Estimated by a model fitted to DFT

film of Ag (110) on CoGe (110)
functional: estimated r²SCAN+rVV10
work of separation: 2.15 J/m²

film of ScAs (100) on Fe (110)
functional: estimated r²SCAN+rVV10
work of separation: 2.51 J/m²

film of Nb (100) on CsCl (110)
functional: estimated r²SCAN+rVV10
remark: this method failed a lab check: work of separation
work of separation: 0.63 J/m²

film of CoPt (100) on PbF₂ (111)
functional: estimated r²SCAN+rVV10
remark: this method failed a lab check: work of separation
work of separation: 0.95 J/m²

Pm-3n Nb3Ge(100) on Fm-3m Ni(100)
functional: estimated r²SCAN+rVV10
work of separation: 4.08 J/m²

film of VB₂ (101̄1) on Fe₃Si (100)
functional: estimated r²SCAN+rVV10
work of separation: 4.37 J/m²

film of YGa₂ (101̄1) on SmSI (0001)
functional: estimated r²SCAN+rVV10
remark: this method failed a lab check: work of separation
work of separation: 0.47 J/m²

film of CrB₄ (101) on BaMg₂P₂ (0001)
functional: estimated r²SCAN+rVV10
remark: this method failed a lab check: work of separation
work of separation: 1.36 J/m²

film of TiGa₃ (112) on Rb₂S (110)
functional: estimated r²SCAN+rVV10
remark: this method failed a lab check: work of separation
work of separation: 0.78 J/m²

film of TiH₂ (101) on AcOCl (001)
functional: estimated r²SCAN+rVV10
remark: this method failed a lab check: work of separation
work of separation: 0.26 J/m²

Ce(001) on PbF2(110) (fluorite structure)
functional: estimated r²SCAN+rVV10
remark: this method failed a lab check: a work of adhesion's change between two substrates
work of separation: 2.47 J/m²

film of V₆C₅ (0001) on InTe (111)
functional: estimated r²SCAN+rVV10
work of separation: 1.78 J/m²

film of CdTe (100) on BP (100)
functional: estimated r²SCAN+rVV10
work of separation: 1.56 J/m²

film of NdSb (100) on TiN (100)
functional: estimated r²SCAN+rVV10
work of separation: 0.88 J/m²

P63/mmc WSe2(0001) on P63/mmc CuScO2(10-10)
functional: estimated r²SCAN+rVV10
work of separation: 0.34 J/m²

film of Pd₃Sn (110) on cubic ZnS (110)
functional: estimated r²SCAN+rVV10
remark: this method failed a lab check: work of separation
work of separation: 1.51 J/m²

RuAl(110) on WO2(111) (tugarinovite structure)
functional: estimated r²SCAN+rVV10
remark: this method has passed no lab check, and failed one on pairs that react
work of separation: 2.29 J/m²

film of Zr₅Te₆ (112̄0) on YbSi₂ (112̄0)
functional: estimated r²SCAN+rVV10
work of separation: 1.41 J/m²

Pd (001)/OsO₂ (110) interface
functional: estimated r²SCAN+rVV10
remark: this method has passed no lab check, and failed one on pairs that react
work of separation: 2.06 J/m²

film of BaZnOS (011) on KErS₂ (0001)
functional: estimated r²SCAN+rVV10
work of separation: 0.83 J/m²

film of Ni₃P (110) on Re (0001)
functional: estimated r²SCAN+rVV10
work of separation: 3.81 J/m²

film of MgWO₄ (110) on ferroelectric orthorhombic HfO₂ (110)
functional: estimated r²SCAN+rVV10
work of separation: 2.79 J/m²

Pnma TiB(101) on P21/m ZrTe3(001)
functional: estimated r²SCAN+rVV10
work of separation: 2.49 J/m²

film of Ta₂Te₃ (201̄) on tetragonal HfO₂ (100)
functional: estimated r²SCAN+rVV10
remark: this method failed a lab check: work of separation
work of separation: 0.4 J/m²

film of Bi₂SiO₅ (100) on RbO (011)
functional: estimated r²SCAN+rVV10
work of separation: 0.36 J/m²

film of Co₃O₄ (111) on Li₂O (111)
functional: estimated r²SCAN+rVV10
work of separation: 1.78 J/m²

film of MgAu (110) on Nb₂AlC (101̄0)
functional: estimated r²SCAN+rVV10
work of separation: 2.04 J/m²

film of SrSnO₃ (010) on RuS₂ (100)
functional: estimated r²SCAN+rVV10
work of separation: 1.15 J/m²

Pb(111) on PtSi(011) (MnP structure)
functional: estimated r²SCAN+rVV10
remark: this method has passed no lab check, and failed one on pairs that react
work of separation: 1.34 J/m²

Pm-3m YAg(111) on F-43m SiC(100)
functional: estimated r²SCAN+rVV10
remark: this method failed a lab check: work of separation
work of separation: 3.95 J/m²

film of MgAu (100) on Ir₂P (110)
functional: estimated r²SCAN+rVV10
work of separation: 3.05 J/m²

Y (0001)/CoSi (110) interface
functional: estimated r²SCAN+rVV10
remark: this method has passed no lab check, and failed one on pairs that react
work of separation: 3.51 J/m²